Compound	Theory	Remark	Conduction band step from Al0.1875Ga0.8125As to In0.375Ga0.625P [eV]
Al0.1875Ga0.8125As/In0.375Ga0.625P on InP(001)	ML-HSE06 with spin–orbit coupling	this method failed a lab check	0.15